Learned estimates of DFT results for real and hypothetical materials

Calculations on Pm-3m TmMg(110) on I-42d MgSiAs2(100) with ML-r2SCAN+rVV10 with HSE06 band edges (remark: this method failed a lab check; 4f levels left out) yield an electron Schottky barrier of 0.58 eV. Calculations on a (20-1)-oriented FeRh₂S₄ surface (C2/m, No. 12) with an ML model of the study of adsorption in HSE06 (starting from r2SCAN+rVV10's structures) yield a hybrid-DFT (HSE06) adsorption energy for *H of 0.02 eV. With ML-hybrid DFT (HSE06), we obtain for Li on Zn's site in Ag2CdZn3Ga2S8 (P1) (remark: further charges may be stable) a (+/0) defect level above the top of the valence band of 0.07 eV. Calculations on a (11-3)-oriented CaV₃O₅ surface (P2₁/m, No. 11) with ML-r2SCAN+U+rVV10 yield an IP of 3.21 eV.